Machine-learning estimates for materials that may not exist.

Calculations on calcium-site nickel in calcium thiogallate (CaGa₂S₄) (Fddd) (Δμ at the growth limit of lowest defect ΔHf) with ML-r2SCAN with HSE06 band edges (remark: further charges may be stable) yield a defect formation enthalpy with the Fermi energy at midgap of 1.04 eV. Calculations on an interstitial sodium atom in tantalum borate (TaBO₄) (I4₁/amd) with an ML model of the study of a defect (r2SCAN, against HSE06's band edges, with one trapped carrier's self-interaction removed) (remark: further charges may be stable) yield a defect formation energy (DFE) with EF at the center of the band gap, under defect-favoring growth conditions of 3.11 eV. Calculations on selenium-site carbon in bytízite (Cu₃SbSe₃) (Δμ at the growth limit of lowest defect ΔHf) with ML-r2SCAN with HSE06 band edges (remark: further charges may be stable) yield a defect formation enthalpy with the Fermi energy at midgap of 3.31 eV. With an ML model of the study of a defect (r2SCAN+rVV10, against HSE06's band edges), we obtain for nitrogen-site carbon in InAl₂N₃ (Cmc2₁) (remark: further charges may be stable) a defect formation energy (DFE) with EF at the center of the band gap, under defect-favoring growth conditions of 3.84 eV. Calculations on a hafnium-site vacancy in NiHfS₃ (R3c) (Δμ at the growth limit of lowest defect ΔHf) with ML-r2SCAN+rVV10 with HSE06 band edges (remark: further charges may be stable) yield a defect formation enthalpy with the Fermi energy at midgap of 2.33 eV. With ML-r2SCAN with HSE06 band edges, we obtain for sulfur-site arsenic in magnesium sulfide (MgS) (R3m) (Δμ at the growth limit of lowest defect ΔHf) (remark: further charges may be stable) a defect formation enthalpy with the Fermi energy at midgap of 1.49 eV. Calculations on At on O's site in Ca2ThSi8O20 (I422) (in the growth that favours it most) with ML-r2SCAN with HSE06 band edges (remark: further charges may be stable) yield a defect formation enthalpy with the Fermi energy at midgap of 2.79 eV. Calculations on aluminum-site gallium in Al₄Sb₃As (P4̄3m) with an ML model of the study of a defect (r2SCAN+rVV10, against HSE06's band edges) (remark: further charges may be stable) yield a defect formation energy (DFE) with EF at the center of the band gap, under defect-favoring growth conditions of 0.00 eV. With ML-r2SCAN with HSE06 band edges, we obtain for bismuth-site tin in Bi₁₀Mo₃O₂₄ (C2) (Δμ at the growth limit of lowest defect ΔHf) (remark: further charges may be stable) a defect formation enthalpy with the Fermi energy at midgap of 1.24 eV. With ML-r2SCAN+rVV10 with HSE06 band edges, we obtain for Cs vacancy in Cs3BAs2 (C2/c) (in the growth that favours it most) (remark: further charges may be stable) a defect formation enthalpy with the Fermi energy at midgap of 0.86 eV. Calculations on interstitial Mg in CaBi2O6 (P-31m) with an ML model of the study of a defect (r2SCAN, against HSE06's band edges) (remark: further charges may be stable) yield a defect formation energy (DFE) with EF at the center of the band gap, under defect-favoring growth conditions of -0.25 eV. With ML-r2SCAN+rVV10 with HSE06 band edges, we obtain for a sulfur-site vacancy in Na₄WSe₄S (P4/nmm) (Δμ at the growth limit of lowest defect ΔHf) (remark: further charges may be stable) a defect formation enthalpy with the Fermi energy at midgap of 1.55 eV. With an ML model of the study of a defect (r2SCAN, against HSE06's band edges), we obtain for an interstitial gold atom in SrAcAlTiO₆ (R3m) (remark: further charges may be stable) a defect formation energy (DFE) with EF at the center of the band gap, under defect-favoring growth conditions of 7.63 eV. With an ML model of the study of a defect (r2SCAN, against HSE06's band edges), we obtain for an interstitial hydrogen atom in Be₂Mo₂BN₅ (R3m) (remark: further charges may be stable) a defect formation energy (DFE) with EF at the center of the band gap, under defect-favoring growth conditions of 2.77 eV. Calculations on silver-site barium in Ag₂Al₂Te₃Se (C2) (Δμ at the growth limit of lowest defect ΔHf) with ML-r2SCAN+rVV10 with HSE06 band edges (remark: further charges may be stable) yield a defect formation enthalpy with the Fermi energy at midgap of 2.09 eV. Calculations on arsenic-site nitrogen in BiAsTe₃ (P2₁/m) with an ML model of the study of a defect (r2SCAN+rVV10, against HSE06's band edges) (remark: further charges may be stable) yield a defect formation energy (DFE) with EF at the center of the band gap, under defect-favoring growth conditions of 2.70 eV.